Estimated by a model fitted to DFT

According to ML-estimated HSE06, a vacancy of O next to interstitial Cu in monoclinic HfO2 [P21/c] (remark: shallow levels aren't counted) has a transition level below conduction band (+4/+3) of 4.16 eV.

According to estimated HSE06, a pair made of a silicon substitutional on nitrogen and the gallium vacancy in GaN (remark: shallow levels aren't counted) has a transition level below conduction band (+2/+1) of 1.59 eV.

At the ML-estimated HSE06 level, a pair made of a barium substitutional on zirconium and a hafnium substitutional on zirconium in monoclinic ZrO2 (remark: shallow levels aren't counted) shows a transition level below conduction band (0/-2) of 3.62 eV.